Estimated by a model fitted to DFT

The Fe_Ga–Cu_i pair in gallium mononitride was studied in surrogate HSE06 (remark: shallow levels aren't counted), where its transition level above valence band (+2/+1) equals 0.73 eV.
The In_C–Te_C pair in β-carborundum was studied in ML-HSE06 (remark: shallow levels aren't counted), where its transition level above valence band (+3/+2) equals 0.38 eV.
Within estimated HSE06, Be on C's site next to Cl on C's site in C in Fd-3m (remark: shallow levels aren't counted) is found to have a transition level above valence band (0/-1) of 3.42 eV.
Within ML-estimated HSE06, the K_B–Si_B pair in h-boron nitride (remark: shallow levels aren't counted) is found to have a transition level above valence band (0/-1) of 2.17 eV.
Within estimated HSE06, the Mg_Ge–Fe_i pair in rutile germanium(IV) oxide (remark: shallow levels aren't counted) is found to have a transition level above valence band (+1/0) of 1.61 eV.
N on O's site next to interstitial Hf in monoclinic HfO2 in P21/c was studied in ML-predicted HSE06 (remark: shallow levels aren't counted), where its transition level above valence band (+5/+3) equals 0.68 eV.
Na on Cu's site next to W on Cu's site in Cu2O in Pn-3m was studied in ML-estimated HSE06 (remark: shallow levels aren't counted), where its transition level above valence band (0/-1) equals 1.99 eV.
Na on Si's site next to a vacancy of Ge in zinc-blende SiGe in F-43m (an ordered alloy) was studied in ML-estimated HSE06 (remark: shallow levels aren't counted), where its transition level above valence band (0/-1) equals 0.28 eV.
Within surrogate HSE06, the Mo_Ga–Vac_Ga pair in beta-gallium sesquioxide (remark: shallow levels aren't counted) is found to have a transition level above valence band (+1/0) of 1.22 eV.
The P_Zn–Sn_Zn pair in monoclinic indium gallium zinc oxide in P2/m (alloy with ordered site occupancy) was studied in ML-predicted HSE06 (remark: shallow levels aren't counted), where its transition level above valence band (+3/+1) equals 2.75 eV.
The Al_Ti–Li_i pair in anatase titanium(IV) oxide was studied in ML-predicted HSE06 (remark: shallow levels aren't counted), where its transition level above valence band (+1/0) equals 0.68 eV.
The Lu_Zr–Ta_Hf pair in monoclinic hafnium zirconate in Pc (alloy with ordered site occupancy) was studied in estimated HSE06 (remark: shallow levels aren't counted), where its transition level above valence band (-1/-2) equals 5.23 eV.
The Mg_Sn–Zn_Sn pair in rutile tin(IV) oxide in P4_2/mnm was studied in surrogate HSE06 (remark: shallow levels aren't counted), where its transition level above valence band (0/-1) equals 1.08 eV.
The C_O–Vac_In pair in bixbyite diindium trioxide in Ia-3 was studied in surrogate HSE06 (remark: shallow levels aren't counted), where its transition level above valence band (+3/+2) equals 2.21 eV.
Within ML-predicted HSE06, Sc on Si's site next to interstitial N in alpha-quartz SiO2 in P3221 (remark: shallow levels aren't counted) is found to have a transition level above valence band (-1/-2) of 5.2 eV.
Within ML-HSE06, C on Al's site next to Fe on Al's site in alpha-Al2O3 in R-3c (remark: shallow levels aren't counted) is found to have a transition level above valence band (-4/-5) of 7.3 eV.
The Na_B–Y_B pair in c-boron monoarsenide was studied in ML-HSE06 (remark: shallow levels aren't counted), where its transition level above valence band (+1/0) equals 0.07 eV.
The Hf_Al–Lu_Al pair in aluminium nitride was studied in estimated HSE06 (remark: shallow levels aren't counted), where its transition level above valence band (0/-1) equals 5.15 eV.
The Ge_Zr–Co_i pair in tetragonal zirconium(IV) silicate in I4_1/amd was studied in estimated HSE06 (remark: shallow levels aren't counted), where its transition level above valence band (-2/-3) equals 6.18 eV.
Fe on In's site next to Ga on P's site in zinc-blende InP in F-43m was studied in ML-HSE06 (remark: shallow levels aren't counted), where its transition level above valence band (-1/-2) equals 1.27 eV.
Within surrogate HSE06, the Al_Si–Te_O pair in sinoite (disilicon dinitride oxide) (remark: shallow levels aren't counted) is found to have a transition level above valence band (+1/0) of 1.66 eV.
The Ag_Si–Sn_Hf pair in zircon-type hafnium(IV) silicate was studied in ML-predicted HSE06 (remark: shallow levels aren't counted), where its transition level above valence band (-2/-3) equals 2.82 eV.
The C_i–Fe_i pair in elemental silicon was studied in ML-HSE06 (remark: shallow levels aren't counted), where its transition level above valence band (0/-1) equals 1.04 eV.
Nb on Ca's site next to interstitial Cr in CaF2 in Fm-3m was studied in ML-HSE06 (remark: shallow levels aren't counted), where its transition level above valence band (0/-1) equals 8.25 eV.
The B_Mg–Nb_Mg pair in magnesium monoxide was studied in ML-predicted HSE06 (remark: shallow levels aren't counted), where its transition level above valence band (+4/+3) equals 2.34 eV.
The N_O–K_i pair in monoclinic zirconium(IV) oxide was studied in ML-estimated HSE06 (remark: shallow levels aren't counted), where its transition level above valence band (+6/+5) equals 0.81 eV.
The Y_La–Ni_i pair in hexagonal lanthanum sesquioxide was studied in ML-HSE06 (remark: shallow levels aren't counted), where its transition level above valence band (+2/+1) equals 2.29 eV.
Within estimated HSE06, Zr on Sr's site next to interstitial Cu in tetragonal SrTiO3 in I4/mcm (remark: shallow levels aren't counted) is found to have a transition level above valence band (+4/+3) of 1.47 eV.
The Be_Ce–Vac_O pair in ceria (ceric oxide) was studied in estimated HSE06 (remark: shallow levels aren't counted), where its transition level above valence band (0/-1) equals 3.15 eV.
Within estimated HSE06, the Mn_Ga–Nb_Ga pair in gallium monoarsenide (remark: shallow levels aren't counted) is found to have a transition level above valence band (0/-1) of 1.06 eV.